Machine-learning estimates, not calculations

hexagonal CaP(10-10)/cubic GaP(110) | estimated r2SCAN+rVV10 | separation work: 1.22 J/m^2
cubic CaSe(100)/SiO2(100) [P4_12_12] | estimated r2SCAN+rVV10 | separation work: 1.61 J/m^2